Source of all values: a machine-learned model estimating the named method's output, not calculations or measurements. Some random noise has been added.

Q: What is the ML-estimated HSE06 binding energy (neutral pair relative to its separate neutral parts, positive if bound) for a pair of adjacent defects in SnO2 (P42/mnm) comprising a single Cd atom replacing Sn and a single Hf interstitial? A: 5.6 eV.
In ML-estimated r2SCAN, the interface segregation energy (referenced to the dopant inside the semiconductor, negative if the best interface site attracts it) associated with As on a host lattice site at the junction of Ni3Ge and Si(001) (remark: an idealized interface) is -0.4 eV.
Applied to the Al(001)/B-ended aluminium diboride-type AlB2(0001) stack with 3.2 N atoms per square nanometre between the layers (remark: not checked against measurements), ML-estimated r2SCAN gives the separation energy per unit area (after relaxation, impurity kept on the side that minimizes the energy) as 1.9 J/m2.
For Re substituting for Zr next to the Br_O substitutional defect in HfZrO4, the ML-estimated HSE06 neutral-pair binding energy is 4.1 eV.
